Cu(001) on top of TiC(110) (rock salt type) was studied in ML-r2SCAN+rVV10 (remark: this method failed a lab check), where its reversible work per unit area to separate the interface into two free surfaces equals 3.63 J/m2. La8YIr10Au in R3 was studied in ML-r²SCAN, where its plasma frequency equals 2.21 eV. CaLaMgTaO6 in C2 was studied in ML-r²SCAN, where its hole effective mass equals 3.4 m0. the β-Al0.25In0.25Ga1.5O3/β-AlxIn1−xGaO3 (x = 0.5) heterojunction, pseudomorphic on β-Ga2O3(001) was studied in an ML model of a dielectric-dependent hybrid + SOC (remark: this method failed a lab check), where its conduction band offset (β-Al0.5In0.5GaO3 relative to β-Al0.25In0.25Ga1.5O3) equals -0.05 eV. Within ML-r2SCAN+U, Sb2MoO6 in #150 is found to have a me* of 2.57 m0. amorphous Mg52Sc43Al5 oxynitride with 33% N was studied in an ML model of a learned potential, where its volumetric mass density equals 3.42 g/cm^3. Within ML-r²SCAN, Sc in Mo at 450 K is found to have a Gibbs energy of GB segregation of -0.58 eV. Within ML-r2SCAN+rVV10 with HSE06 band edges, the SiO2(001) [P41212]/cubic LiBr(100) heterointerface is found to have a valence band offset (SiO2 relative to LiBr) of -2.27 eV. Within ML-HSE06 + SOC, ZnSe0.8125Te0.1875/In0.625Ga0.375As0.125P0.875 on Al0.25Ga0.75As(110) (remark: this method failed a lab check) is found to have a conduction band offset (In0.625Ga0.375As0.125P0.875 relative to ZnSe0.8125Te0.1875) of -0.16 eV. Within ML-r²SCAN, LiAsN2 in I-42d is found to have a shear modulus G of 80 GPa. Within ML-r²SCAN, amorphous W55Mo29Al16 (remark: a learned potential made the glass) is found to have a ΔE_form of 0.28 eV per atom. Ca4As2Te(1 1 0) in #122 (from the bulk band edges) was studied in ML-r²SCAN, where its ionization energy equals 4.06 eV.